Surrogate-model predictions for possibly hypothetical materials (not first-principles results).

Compound; Space group; System; Method; Valence band maximum below the vacuum level [eV]
CaCdAlSiAs; P3m1; (0001) surface, from the bulk band edges; ML-DFT-HSE06; 4.04
NaF (sodium fluoride); Fm-3m, No. 225; (311) facet, from the bulk band edges; ML-DFT-r2SCAN; 7.44
GaZr2(AsO4)3; R-3c; (10-14) surface, from the bulk band edges; ML-DFT-HSE06; 7.46
AuSe2; C2/c; (20-1) surface, from the bulk band edges; ML-DFT-HSE06; 5.62
MgCd7Se8 (magnesium cadmium selenide); F-43m, No. 216; (100) facet, from the bulk band edges; ML-DFT-HSE06; 6.06
VSbSe5(100) surface; C2/c, No. 15; from the bulk band edges; ML-DFT-r2SCAN; 5.32
CuIn2Si2N5(10-1) surface; C2, No. 5; from the bulk band edges; ML-DFT-r2SCAN; 4.72
YZnFe(AsO4)2(O2); Cmc21; (100) surface, from the bulk band edges; ML-r²SCAN+U; 7.73
RbKO; I4/mmm; (101) surface, from the bulk band edges; ML-DFT-HSE06; 2.19
Zn2YAlS5 (zinc yttrium aluminum sulfide); C2/c, No. 15; (110) facet, from the bulk band edges; ML-DFT-r2SCAN; 6.54
SrCuScTe3; Pnma; (100) surface, from the bulk band edges; ML-DFT-HSE06; 4.73
MgPdF6 (magnesium palladium fluoride); R-3, No. 148; (01-12) facet, from the bulk band edges; ML-DFT-HSE06; 11.21
Sr4AsBr5; C2/m; (11-1) surface, from the bulk band edges; ML-r²SCAN+rVV10; 4.35
YAs3O9; Cc; (010) surface, from the bulk band edges; ML-DFT-r2SCAN; 9.30
Cs3KCdCl6 (cesium potassium cadmium chloride); R-3c, No. 167; (11-20) facet, from the bulk band edges; ML-r²SCAN+rVV10; 5.99
SrMg18Ti3SeO28(20-1) surface; Cm, No. 8; from the bulk band edges; ML-DFT-r2SCAN; 5.72
BaB2O4(10-17) surface; R-3c, No. 167; from the bulk band edges; ML-DFT-HSE06; 7.05
Hf2MgO5 (hafnium magnesium oxide); P3m1, No. 156; (0001) facet, from the bulk band edges; ML-DFT-HSE06; 7.06
Be2CO4(010) surface; Fddd, No. 70; from the bulk band edges; ML-DFT-r2SCAN; 8.16
KMo2Te2I7(001) surface; C2/c, No. 15; from the bulk band edges; ML-r²SCAN+U+rVV10; 5.87
K2CN2(010) surface; C2/m, No. 12; from the bulk band edges; ML-DFT-HSE06; 4.29
CsFeBr4; Pnma; (001) surface, from the bulk band edges; ML-r²SCAN+U+rVV10; 7.16
Li2Fe3O5 (lithium iron oxide); Pnna, No. 52; (101) facet, from the bulk band edges; ML-r²SCAN+U; 4.34
RuV3O9 (ruthenium vanadium oxide); C2/c, No. 15; (100) facet, from the bulk band edges; ML-r²SCAN+U; 6.74